Crystal, Symmetry, Theory, Remark, Estimated band gap [eV]
Ba₃SrCa₄Re₈O₂₄, Pm, ML-hybrid DFT (HSE06), -, 2.23
KPrCd2S4, P-3m1, ML-hybrid DFT (HSE06), 4f levels left out, 2.81
Na₃La₂Ag₁₀Sb₅Se₅S₁₅, P2₁/c, ML-hybrid DFT (HSE06), -, 1.71
K₃Mg₆AgSe₈, Pm, ML-DD-r²SCANH with spin-orbit coupling, -, 3.58